Surrogate-model predictions

zinc-blende GaAs (F-43m), (Re<sub>Ga</sub> + Be<sub>Ga</sub>) complex; ML-predicted HSE06; complex binding energy (> 0 is attractive) for Be<sub>Ga</sub><sup>-</sup> + Re<sub>Ga</sub><sup>2+</sup> ⇌ (Be<sub>Ga</sub>-Re<sub>Ga</sub>)<sup>+</sup> 0.47 eV
o-HfO<sub>2</sub> (Pca2<sub>1</sub>), (F<sub>i</sub> + C<sub>O</sub>) complex; ML-predicted HSE06; complex binding energy (> 0 is attractive) for C<sub>O</sub><sup>2+</sup> + F<sub>i</sub><sup>-</sup> ⇌ (C<sub>O</sub>-F<sub>i</sub>)<sup>+</sup> 1.88 eV